1. HfSc2 (Fddd): ML-DFT-r2SCAN C44 41.6 GPa
2. UPtIn (P-62m): ML-DFT-r2SCAN C44 54.0 GPa
3. ThTi2CoRhSeN (R-3m): ML-DFT-r2SCAN C44 59.8 GPa
4. ScHf2Co3 (P4/mmm): ML-DFT-r2SCAN C44 77.5 GPa
5. Mn2IrMg (P4/mmm): ML-DFT-r2SCAN C44 99.6 GPa
6. Hf2Mn3Ni (R-3m): ML-DFT-r2SCAN C44 89.6 GPa
7. Zr4MnAuC2 (I4/m): ML-DFT-r2SCAN C44 60.9 GPa
8. Sc3Pd2Rh (P4/mmm): ML-DFT-r2SCAN C44 46.1 GPa
9. WRh3Zn2 (P4/mmm): ML-DFT-r2SCAN C44 132.6 GPa
10. Ba3CaGa2O9 (P63/mmc): ML-r2SCAN+U C44 38.6 GPa
11. CuMn2SnS6 (R3): ML-r2SCAN+U C44 32.8 GPa
12. Ta2V3Mo4 (P-3m1): ML-DFT-r2SCAN C44 61.7 GPa
13. Sc2InTe4 (Cmcm): ML-DFT-r2SCAN C44 17.3 GPa
14. MoPd (P4/mmm): ML-DFT-r2SCAN C44 136.3 GPa
15. Co(O2)F4 (P-1): ML-r2SCAN+rVV10 C44 7.7 GPa
16. SrY2Pd2Al7 (Pmmm): ML-DFT-r2SCAN C44 56.6 GPa
17. IrSn4Se8 (R-3m): ML-r2SCAN+rVV10 C44 25.0 GPa
18. Y3Pt4Ga2 (C2/m): ML-DFT-r2SCAN C44 33.0 GPa
19. La3LuBeS7 (P63): ML-DFT-r2SCAN C44 35.1 GPa
20. Ti2MnRh5B2 (P4/mbm): ML-DFT-r2SCAN C44 109.3 GPa
21. Sr3PdCu (P21/m): ML-DFT-r2SCAN C44 14.7 GPa
22. Zr2RuH5 (P4/ncc): ML-DFT-r2SCAN C44 79.6 GPa
23. Ta2Ir3In (P4/mmm): ML-DFT-r2SCAN C44 110.7 GPa
24. NbO (niobium monoxide) (Cmcm): ML-DFT-r2SCAN C44 120.7 GPa